Surrogate-model predictions

Crystal  Functional  W_sep [J/m2]
cubic Laves phase PrPt2(100) with a tetragonal FePd(101) overlayer  estimated r2SCAN+rVV10  3.14
cubic TbHg(100) with a cubic Pd3Sn(110) overlayer  estimated r2SCAN+rVV10  3.66